Formula	Symmetry	System	Method	Energy of formation [eV]
Ga8SrBaTe14	P3m1, trigonal	neutral tellurium vacancy, Te-rich regime	ML-r2SCAN	1.2
PbTiHf2O8	P-1, triclinic	neutral oxygen vacancy, O-rich regime	ML-r2SCAN	1.9
La3Ge2Te4	R-3m, rhombohedral	neutral lanthanum vacancy, La-rich regime	ML-r2SCAN	5.4
La2Pt3Ge5	Ibam	neutral Ge vacancy, Ge-rich	ML-r2SCAN	0.9
YbGd2Co6GePd	R-3m, rhombohedral	neutral palladium vacancy, Pd-rich regime	ML-LDA	2.0
Ru4HgPb3O14	R3m, rhombohedral	neutral oxygen vacancy, O-rich regime	ML-r2SCAN	0.4
CuPt2Fe	P4/mmm, tetragonal	neutral iron vacancy, Fe-rich regime	ML-r2SCAN	1.4
SnIrY	P-62m, hexagonal	neutral tin vacancy, Sn-rich regime	ML-r2SCAN	2.7
Sn3Mo4Rh3O24	P-6m2	neutral O vacancy, O-rich	ML-r2SCAN	1.4
SnPdEr	P-62m, hexagonal	neutral erbium vacancy, Er-rich regime	ML-r2SCAN	3.2
Ti9Zn3GeC2N3	R3m	neutral N vacancy, N-rich	ML-r2SCAN	4.5
Mg4CdS5	P3m1	neutral S vacancy, S-rich	ML-r²SCAN+rVV10	3.0
SnTe2	P-3m1, trigonal	neutral tin vacancy, Sn-rich regime	ML-r²SCAN+rVV10	1.8
InGaP2	R3m, rhombohedral	neutral indium vacancy, In-rich regime	ML-r2SCAN	4.2
MoPbO4	Cmmm, orthorhombic	neutral oxygen vacancy, O-rich regime	ML-r2SCAN	3.1
Al4GaPt3La2	P-4m2, tetragonal	neutral aluminum vacancy, Al-rich regime	ML-r2SCAN	1.8
InPdSc	Pnma, orthorhombic	neutral indium vacancy, In-rich regime	ML-PBEsol	2.0
In2BeTe4	Fd-3m, cubic	neutral beryllium vacancy, Be-rich regime	ML-r2SCAN	1.5
BiAgS2	R-3m, rhombohedral	neutral sulfur vacancy, S-rich regime	ML-r2SCAN	1.6
Ti3Al4C6	R-3m	neutral C vacancy, C-rich	ML-r2SCAN	-0.2
AuKSe2	P4/mbm, tetragonal	neutral selenium vacancy, Se-rich regime	ML-r2SCAN	1.7
K7RbHg4Te2Se2	P21/c	neutral Se vacancy, Se-rich	ML-r²SCAN+rVV10	3.9
WZrO4	Imm2, orthorhombic	neutral oxygen vacancy, O-rich regime	ML-r2SCAN	5.7
parkerite-type Bi2Rh3Se2	-	neutral selenium vacancy, Se-rich regime	ML-r2SCAN	2.3
Be2MgY2Si2O10	P2_1, monoclinic	neutral magnesium vacancy, Mg-rich regime	ML-r2SCAN	9.5
Gd2MoO6	C2/c	neutral O vacancy, O-rich	ML-r²SCAN+U	4.0
TaFe3	P-6m2	neutral Fe vacancy, Fe-rich	ML-r2SCAN	1.8
SnTi2CaO6	P2, monoclinic	neutral oxygen vacancy, O-rich regime	ML-r2SCAN	5.3
AlLi4Se3	C2/m, monoclinic	neutral selenium vacancy, Se-rich regime	ML-r²SCAN+rVV10	4.0
CuMgPdO4	Imma	neutral O vacancy, O-rich	ML-r2SCAN	2.2
NpCs2B2O7	C2/c, monoclinic	neutral oxygen vacancy, O-rich regime	ML-r2SCAN	3.8
Hf5Pt2Cu3Sb3Sn2	P6_3mc, hexagonal	neutral copper vacancy, Cu-rich regime	ML-r²SCAN+rVV10	0.9